amorphous Si39Y35Mg26 oxynitride with 40% N by ML-r²SCAN (remark: a learned potential made the glass) => formation energy per atom -2.46 eV per atom
Ti<sub>10</sub>Nb<sub>4</sub>C<sub>11</sub>(001) surface in P2<sub>1</sub>/m, No. 11 by ML-r²SCAN => OH adsorption energy using the regularized-restored SCAN (r²SCAN) functional -2.37 eV
interface of β-Al<sub>0.25</sub>In<sub>0.25</sub>Ga<sub>1.5</sub>O<sub>3</sub> with β-AlIn<sub>x</sub>Ga<sub>1−x</sub>O<sub>3</sub> (x = 0.25) on β-Al<sub>0.75</sub>In<sub>0.25</sub>GaO<sub>3</sub>(001) by an ML model of a dielectric-dependent hybrid + spin-orbit coupling (remark: this method failed a lab check) => ΔE<sub>c</sub> (β-AlIn<sub>0.25</sub>Ga<sub>0.75</sub>O<sub>3</sub> relative to β-Al<sub>0.25</sub>In<sub>0.25</sub>Ga<sub>1.5</sub>O<sub>3</sub>) 0.52 eV
SiC in P63mc, B on C's site by ML-r²SCAN (remark: further charges may be stable) => (0/−) acceptor level above the valence band 0.82 eV
CaIn<sub>2</sub>P<sub>2</sub> in P6<sub>3</sub>/mmc, No. 194, Ge incorporated on the P sublattice by ML-r2SCAN with HSE06 band edges (remark: further charges may be stable) => (0/−) acceptor level above the valence band 0.01 eV
HfSiS/monolayer α-In<sub>2</sub>Se<sub>3</sub> (tetrahedral In down) contact by ML-r2SCAN+rVV10 => unrelaxed interfacial cleavage energy 0.29 J/m^2
crystalline NbWC2 on amorphous Al2O3 with 2 O/nm² between them by ML-r²SCAN (remark: a learned potential made the glass; this method failed a lab check) => effective work function 5.19 eV
As(0001)/monolayer phosphorene contact by ML-r2SCAN+rVV10 with HSE06 band edges (remark: this method failed a lab check) => φ<sub>Bn</sub> 0.61 eV
CuScS<sub>2</sub> in P3m1, No. 156, Au incorporated on the Sc sublattice, in the growth that favours it most by ML-r2SCAN with HSE06 band edges (remark: further charges may be stable) => defect formation enthalpy with the Fermi energy at midgap 0.63 eV
BeHg<sub>5</sub>Se<sub>2</sub>S<sub>4</sub> in P1, No. 1 by ML-r²SCAN => predicted band-gap energy 0.37 eV
interface of PbHf<sub>x</sub>Sn<sub>1−x</sub>O<sub>3</sub> (x = 0.75) with AgNbO<sub>3</sub> on SrZr<sub>0.25</sub>Sn<sub>0.75</sub>O<sub>3</sub>(001) by an ML model of a dielectric-dependent hybrid + spin-orbit coupling (remark: this method failed a lab check) => ΔE<sub>v</sub> (PbHf<sub>0.75</sub>Sn<sub>0.25</sub>O<sub>3</sub> relative to AgNbO<sub>3</sub>) -0.06 eV
RbZnH<sub>3</sub> in P2<sub>1</sub>/c, No. 14 by ML-HSE => predicted band-gap energy 4.83 eV
Tl<sub>2</sub>Hg<sub>3</sub>S<sub>4</sub> in C2/c, No. 15 by ML-r2SCAN+rVV10 => predicted band-gap energy 1.80 eV
ScLaN2 in I-42d by ML-r2SCAN+D4 => bulk modulus B 107 GPa
non-crystalline Se<sub>0.49</sub>Te<sub>0.28</sub>Ge<sub>0.23</sub> by ML-r2SCAN+rVV10 (remark: a learned potential made the glass) => material density 4.63 g/cm³
Na23Si3Br3Cl6O13 in P-1 by ML-r²SCAN => hole effective mass m<sub>p</sub>* 26.5 m0